# Surrogate-model predictions for materials that may not exist (not first-principles results)

ML-r2SCAN+rVV10 gives a-B₀.₅₆Si₀.₂₉Zr₀.₁₅O₁.₇₂ (remark: a learned potential made the glass) a modulus of elasticity of 45.2 GPa.
ML-r2SCAN gives Fe₀.₈₂Cr₀.₀₄B₀.₁₄ metallic glass (remark: a learned potential made the glass; the modulus is about 15% above a fully relaxed glass's) a modulus of elasticity of 160 GPa.
ML-r2SCAN+rVV10 gives a-Y₀.₆₆W₀.₂₆Ge₀.₀₈O₁.₉₃ (remark: a learned potential made the glass) a modulus of elasticity of 88 GPa.
ML-r2SCAN+rVV10 gives amorphous Fe49Ti43Bi8 oxide (remark: a learned potential made the glass) a modulus of elasticity of 103 GPa.
ML-r2SCAN+rVV10 gives a-Ge₀.₅₃Te₀.₂₅S₀.₂₂ (remark: a learned potential made the glass) a modulus of elasticity of 35.0 GPa.
ML-r2SCAN+rVV10 predicts that amorphous Sb35Te43Se22 (remark: a learned potential made the glass) has a modulus of elasticity of 20.4 GPa.
ML-r2SCAN+rVV10 gives amorphous Si63P18Sr14Ba5 oxide (remark: a learned potential made the glass) a modulus of elasticity of 54 GPa.
ML-r2SCAN+rVV10 predicts that a-Zn₀.₅₅P₀.₃₂W₀.₁₃O₁.₇₄ (remark: a learned potential made the glass) has a modulus of elasticity of 61 GPa.